Estimated by a model fitted to DFT

Crystal & Space group & System & Theory & Result \\
\hline
zinc-blende GaAs & F-43m & F on As's site next to Ge on Ga's site & estimated HSE06 & E$_{b}$ (isolated defects minus complex) for neutral pair from neutral constituents 0.84 eV \\
wurtzite gallium nitride & P6$_{3}$mc, #186 & ($\mathrm{In_{Ga}}$ + $\mathrm{Lu_{Ga}}$) complex & surrogate HSE06 & E$_{b}$ (isolated defects minus complex) for Fermi energy at the conduction band edge -0.04 eV \\
cubic Y2O3 & Ia-3 & N on O's site next to interstitial F & ML-HSE06 & E$_{b}$ (isolated defects minus complex) for ($\mathrm{N_{O}}$-$\mathrm{F_{i}}$)$^{2+}$ from $\mathrm{N_{O}}^{2+}$ + $\mathrm{F_{i}}^{0}$ 2.26 eV \\
4H-silicon carbide & - & ($\mathrm{N_{C}}$ + $\mathrm{S_{Si}}$) complex & ML-HSE06 & E$_{b}$ (isolated defects minus complex) for ($\mathrm{N_{C}}$-$\mathrm{S_{Si}}$)$^{3+}$ from $\mathrm{N_{C}}^{1+}$ + $\mathrm{S_{Si}}^{2+}$ -1.65 eV \\
bixbyite indium oxide & Ia$\bar{3}$, #206 & ($\mathrm{Ca_{In}}$ + $\mathrm{K_{In}}$) complex & ML-estimated HSE06 & E$_{b}$ (isolated defects minus complex) for neutral pair from neutral constituents 1.2 eV \\
zinc-blende ZnS & F-43m & Na on Zn's site next to Ti on Zn's site & surrogate HSE06 & E$_{b}$ (isolated defects minus complex) for Fermi energy at mid-gap 0.67 eV \\
θ-alumina & - & ($\mathrm{Li_{Al}}$ + $\mathrm{Se_{O}}$) complex & estimated HSE06 & E$_{b}$ (isolated defects minus complex) for neutral pair from neutral constituents 3.34 eV \\
alpha-quartz SiO2 & P3221 & As on Si's site next to Ca on Si's site & surrogate HSE06 & E$_{b}$ (isolated defects minus complex) for ($\mathrm{As_{Si}}$-$\mathrm{Ca_{Si}}$)$^{1+}$ from $\mathrm{As_{Si}}^{1+}$ + $\mathrm{Ca_{Si}}^{0}$ 1.08 eV \\
A-type lanthanum oxide & - & ($\mathrm{Sb_{La}}$ + $\mathrm{Cu_{i}}$) complex & ML-estimated HSE06 & E$_{b}$ (isolated defects minus complex) for ($\mathrm{Sb_{La}}$-$\mathrm{Cu_{i}}$)$^{3+}$ from $\mathrm{Sb_{La}}^{2+}$ + $\mathrm{Cu_{i}}^{1+}$ 0.33 eV \\
sphalerite zinc telluride & - & ($\mathrm{N_{Te}}$ + $\mathrm{Zn_{Te}}$) complex & estimated HSE06 & E$_{b}$ (isolated defects minus complex) for ($\mathrm{N_{Te}}$-$\mathrm{Zn_{Te}}$)$^{1+}$ from $\mathrm{N_{Te}}^{1-}$ + $\mathrm{Zn_{Te}}^{2+}$ 0.88 eV \\
orthorhombic hafnium oxide & Pca2$_{1}$, #29 & ($\mathrm{Ba_{Hf}}$ + $\mathrm{O_{i}}$) complex & ML-estimated HSE06 & E$_{b}$ (isolated defects minus complex) for ($\mathrm{Ba_{Hf}}$-$\mathrm{O_{i}}$)$^{4-}$ from $\mathrm{Ba_{Hf}}^{2-}$ + $\mathrm{O_{i}}^{2-}$ 0.34 eV \\
monoclinic zirconia & - & ($\mathrm{Sn_{Zr}}$ + $\mathrm{W_{Zr}}$) complex & ML-predicted HSE06 & E$_{b}$ (isolated defects minus complex) for neutral pair from neutral constituents 0.09 eV \\
CaF2 & Fm-3m & Be on Ca's site next to C on F's site & surrogate HSE06 & E$_{b}$ (isolated defects minus complex) for ($\mathrm{Be_{Ca}}$-$\mathrm{C_{F}}$)$^{3+}$ from $\mathrm{Be_{Ca}}^{0}$ + $\mathrm{C_{F}}^{3+}$ 2.98 eV \\
cubic carbon & Fd$\bar{3}$m, #227 & ($\mathrm{H_{i}}$ + $\mathrm{N_{i}}$) complex & estimated HSE06 & E$_{b}$ (isolated defects minus complex) for ($\mathrm{H_{i}}$-$\mathrm{N_{i}}$)$^{1-}$ from $\mathrm{H_{i}}^{0}$ + $\mathrm{N_{i}}^{1-}$ 2.3 eV \\
quartz-type germanium dioxide & - & ($\mathrm{Si_{Ge}}$ + $\mathrm{Ti_{Ge}}$) complex & ML-HSE06 & E$_{b}$ (isolated defects minus complex) for Fermi energy at mid-gap 0.01 eV \\
wurtzite aluminum nitride & - & ($\mathrm{Sc_{Al}}$ + $\mathrm{Fe_{i}}$) complex & ML-predicted HSE06 & E$_{b}$ (isolated defects minus complex) for Fermi energy at mid-gap 0.26 eV \\
monoclinic HZO & Pc, #7 & ($\mathrm{Be_{Hf}}$ + $\mathrm{Fe_{Zr}}$) complex, chemically ordered alloy & surrogate HSE06 & E$_{b}$ (isolated defects minus complex) for Fermi level at the host's own trapped hole's level 0.59 eV \\
monoclinic gallium oxide & - & ($\mathrm{I_{O}}$ + $\mathrm{Li_{i}}$) complex & estimated HSE06 & E$_{b}$ (isolated defects minus complex) for ($\mathrm{I_{O}}$-$\mathrm{Li_{i}}$)$^{4+}$ from $\mathrm{I_{O}}^{3+}$ + $\mathrm{Li_{i}}^{1+}$ -0.65 eV \\
c-silicon & - & ($\mathrm{Se_{Si}}$ + $\mathrm{Fe_{i}}$) complex & ML-HSE06 & E$_{b}$ (isolated defects minus complex) for ($\mathrm{Se_{Si}}$-$\mathrm{Fe_{i}}$)$^{2+}$ from $\mathrm{Se_{Si}}^{1+}$ + $\mathrm{Fe_{i}}^{1+}$ 0.16 eV \\
tetragonal zirconium silicate & I4$_{1}$/amd, #141 & ($\mathrm{Fe_{Zr}}$ + $\mathrm{Na_{i}}$) complex & ML-predicted HSE06 & E$_{b}$ (isolated defects minus complex) for ($\mathrm{Fe_{Zr}}$-$\mathrm{Na_{i}}$)$^{2+}$ from $\mathrm{Fe_{Zr}}^{1+}$ + $\mathrm{Na_{i}}^{1+}$ -0.08 eV \\
MgO & Fm-3m & Cl on O's site next to Na on Mg's site & ML-predicted HSE06 & E$_{b}$ (isolated defects minus complex) for neutral pair from neutral constituents 6.91 eV \\
zincblende zinc selenide & - & ($\mathrm{Si_{Zn}}$ + $\mathrm{Te_{Se}}$) complex & estimated HSE06 & E$_{b}$ (isolated defects minus complex) for ($\mathrm{Si_{Zn}}$-$\mathrm{Te_{Se}}$)$^{2+}$ from $\mathrm{Si_{Zn}}^{2+}$ + $\mathrm{Te_{Se}}^{0}$ 0.13 eV \\
zincite (zinc oxide) & - & ($\mathrm{Na_{Zn}}$ + $\mathrm{Fe_{i}}$) complex & ML-predicted HSE06 & E$_{b}$ (isolated defects minus complex) for ($\mathrm{Na_{Zn}}$-$\mathrm{Fe_{i}}$)$^{0}$ from $\mathrm{Na_{Zn}}^{1-}$ + $\mathrm{Fe_{i}}^{1+}$ 0.84 eV \\
c-boron arsenide & - & ($\mathrm{Ag_{B}}$ + $\mathrm{Hf_{B}}$) complex & estimated HSE06 & E$_{b}$ (isolated defects minus complex) for ($\mathrm{Ag_{B}}$-$\mathrm{Hf_{B}}$)$^{1+}$ from $\mathrm{Ag_{B}}^{0}$ + $\mathrm{Hf_{B}}^{1+}$ 0.39 eV \\